Estimates, from a fitted model

# ML-estimated zero-frequency dielectric constant; ML-estimated thermal conductivity [W/m·K]; ML-estimated elastic modulus [GPa]; ML-estimated energy of formation [eV/atom]
Sc<sub>0.15</sub>Al<sub>0.85</sub>N | 12.3 7.7 262 -1.7
AgH | 16.7 3.47 52 0.19
Rb<sub>2</sub>Mg<sub>2</sub>ZrP<sub>8</sub>O<sub>25</sub> | 6.4 2.24 93 -2.7
YbCsSe2O6 | 8.9 1.83 48.7 -2.0
Ca4La3HoO10 | 24.1 1.40 150 -3.6
Ba<sub>1.84</sub>Pb<sub>0.16</sub>YbNbCe<sub>0.018</sub>O<sub>6.04</sub> | 37.9 2.55 175 -3.4
CaCo0.828Mg0.092Al0.16Si1.92O6 | 8.3 3.75 162 -3.0
Sc<sub>0.11</sub>Al<sub>0.89</sub>N | 11.2 9.8 269 -1.7
Y<sub>2</sub>Sc<sub>2</sub>MnCoO<sub>9</sub> | 17.7 2.36 204 -3.2
Cs<sub>0.2</sub>K<sub>0.8</sub>F | 6.1 2.01 38.6 -2.9
InH3C1.75Hg0.25O5 | 7.0 1.46 31.8 -1.2
Mg<sub>0.79</sub>Zn<sub>0.21</sub>O | 11.4 9.8 273 -2.8
CsZr<sub>0.66</sub>W<sub>1.34</sub>O<sub>6</sub> | 23.7 1.58 96 -2.6
MnFeO<sub>3</sub> | 18.9 6.5 189 -1.9
Ca<sub>2</sub>MgTeO<sub>6</sub> | 13.1 3.62 202 -2.7
Pb4HoSc3O10 | 49.4 1.49 105 -2.6